At the ML-RPBE level, the (0 1 0) facet of KMnScS₃ (Cmcm, No. 63) shows an adsorption energy of CO by RPBE of -0.12 eV.
At the ML-r²SCAN level, MnCo₄Pd₈ (C2/m, No. 12) shows a predicted band gap of 0.00 eV.
At the ML-r²SCAN level, Na3SrPu2O9 (Cm) shows a predicted band gap of 0.60 eV.
According to ML-r²SCAN, amorphous silicon calcium oxynitride (Ca/(Si+Ca) = 0.33, N/(N+O) = 0.37) (remark: a learned potential made the glass) has a static dielectric constant of 9.1.
According to ML-r2SCAN+rVV10 with HSE06 band edges, Cr(110)/1L GaTe (remark: this method failed a lab check) has an electron barrier of 0.63 eV.
According to ML-r2SCAN with HSE06's shift, amorphous Ga₀.₃₇Ge₀.₁₁Se₀.₅₂ (remark: a learned potential made the glass; this method failed a lab check) has a predicted Tauc gap of 1.41 eV.
At the ML-r2SCAN+rVV10 with HSE06 band edges level, RuAl(110) on LaGaO3(010) (orthorhombic perovskite structure) shows an electron barrier of 2.48 eV.
According to ML-r2SCAN with HSE06 band edges, Ba vacancy in BaCaCd2O2Te2 (P3m1) (in the growth that favours it most) (remark: further charges may be stable) has a formation energy with Fermi level in mid gap of 2.02 eV.